Calculated results with some random noise added

compound, space group, system, method, remark, result
monoclinic HfO2, -, S on O's site next to interstitial O, approximate HSE06, S_O–O_i(+2) has rearranged away from the named sites, association energy for S_O(+2) + O_i(0) → S_O–O_i(+2) 3.81 eV
β-Ga2O3, -, substitutional Fe on the Ga sublattice paired with substitutional N on the O sublattice, approximate HSE06, Fe_Ga–N_O(+2) has rearranged away from the named sites; the host may rearrange around Fe_Ga–N_O(+2), +2/+1 transition level relative to the CBM (downward) 3.32 eV
α-Al2O3, R-3c, C_O-Zr_Al pair, approximate HSE06, -, "energy lowering upon pairing, C_O(+1) + Zr_Al(+1) → C_O–Zr_Al(+2) 0.09 eV"
4H-SiC, P63mc, substitutional N on the C site and N at a site normally held by C side by side, approximate HSE06, -, binding energy of the complex formed via N_C(+1) + N_C(+1) + 2 e⁻ → N_C–N_C(0) 0.23 eV
alpha-quartz SiO2, P3221, S on O's site next to interstitial Cu, approximate HSE06, S_O–Cu_i(+2) is lower with its parts further apart, association energy for S_O(+1) + Cu_i(+1) → S_O–Cu_i(+2) 0.46 eV
wurtzite AlN, P63mc, Sc in place of one Al atom next to a missing N atom, approximate HSE06, -, pair binding energy for a Fermi level at mid-gap 0.49 eV
silicon, -, nearest-neighbour pair of one Sb atom in place of a host Si atom and Cl at an interstitial site, approximate HSE06, Sb_Si–Cl_i(+2) is lower with its parts further apart, transition level for +2/0 relative to the VBM 0.16 eV
wurtzite GaN, P63mc, carbon replacing a nitrogen atom next to cadmium at a gallium site, approximate HSE06, C_N–Cd_Ga(+4) may not be converged; the host may rearrange around C_N(+3), equilibrium binding energy at the valence band's top 4.87 eV
SiGe, F-43m, "lithium migration by the interstitial mechanism, ordered zinc-blende, charge +1", approximate HSE06, -, hopping barrier for long-range diffusion (in all three dimensions) 0.86 eV